Output of a DFT surrogate for real and hypothetical materials (not first-principles results)

With ML-r2SCAN+U shifted to the HSE06 gap, we obtain for K$_{2}$CoCl$_{2}$F$_{2}$ in No. 12 a birefringence at 589 nm of 0.071.